Machine-learning estimates, not calculations

P42/mnm RuO2(100) on R-3m KDyS2(10-14)
functional: ML-estimated r2SCAN+rVV10
remark: this method failed a lab check: work of separation
work of separation: 1 J/m²